Predictions of a model fitted to DFT for materials that may not exist

Mg1 O8 Pb1 Te2 in C2/m by ML-r2SCAN => conduction-band effective mass 0.7 m0
ZnGaFeO4 in Imma by ML-r2SCAN+U => conduction-band effective mass 4 m0
Ni1 O2 Rb1 in C2/m by ML-r2SCAN+U => conduction-band effective mass 8 m0
Rb7LiFe8Br48 in C2221 by ML-r2SCAN+U => conduction-band effective mass 7 m0
SrAl2Cl8 in P-1 by ML-r2SCAN+rVV10 => conduction-band effective mass 0.5 m0
Zr4Cu2Sn2O11 in P-1 by ML-r2SCAN+rVV10 => conduction-band effective mass 1.0 m0
C₄H₁₀N₄Na₂O₇ in P-1 by ML-r2SCAN+rVV10 => conduction-band effective mass 13 m0
Au1 Na3 O3 in P4₂/mnm by ML-r2SCAN => conduction-band effective mass 1.9 m0
Be4 Cl1 H7 in Pmn2₁ by ML-r2SCAN => conduction-band effective mass 0.9 m0
Cd1 Mg1 Te2 in Pna2₁ by ML-r2SCAN+rVV10 => conduction-band effective mass 0.17 m0
Ni1 O12 Pt1 Ru3 V3 in P2₁2₁2 by ML-r2SCAN+U => conduction-band effective mass 6 m0
CsCrBr₃ (cesium chromium tribromide) in C2/c by ML-r2SCAN+U+rVV10 => conduction-band effective mass 5 m0
Mn1 Rb2 Te2 in Ibam by ML-r2SCAN+rVV10 => conduction-band effective mass 2.0 m0
CrSnF4 in I41md by ML-r2SCAN => conduction-band effective mass 1.6 m0
Na2 O6 Se1 W1 in P2₁3 by ML-r2SCAN => conduction-band effective mass 8 m0
Tl3Ce2NpS6 in C2/m by ML-r2SCAN+rVV10 => conduction-band effective mass 9 m0
Mg1 O6 Ti1 Tm2 in P2₁/c by ML-r2SCAN => conduction-band effective mass 4 m0
Sr(VO)2(AsO4)2 in P212121 by ML-r2SCAN+U => conduction-band effective mass 5 m0
F1 H1 O1 V1 in P2₁2₁2₁ by ML-r2SCAN+U => conduction-band effective mass 3 m0
F11 Mn2 Zn2 in P3₂ by ML-r2SCAN+U => conduction-band effective mass 6 m0
C₂₀H₂₀Br₄I₂N₄ in P-1 by ML-r2SCAN+rVV10 => conduction-band effective mass 5 m0
Ag2 P5 Rb13 in Cmcm by ML-r2SCAN+rVV10 => conduction-band effective mass 0.3 m0
SbO(SeO₃)·H₂O in P-1 by ML-r2SCAN+U+rVV10 => conduction-band effective mass 1.5 m0
B12 H22 O10 V6 in P-1 by ML-r2SCAN+rVV10 => conduction-band effective mass 9 m0